Values estimated by a neural network for possibly hypothetical materials (not simulated directly):

Calculations on amorphous As64Ti36 oxide with an ML model of a learned potential yield a dens. of 3.76 g cm⁻³. With ML-PBE0, we obtain for Ruddlesden–Popper Ba₃Zr₂O₇ (remark: without LO-TO splitting) a highest optical phonon frequency at Γ of 658 1/cm.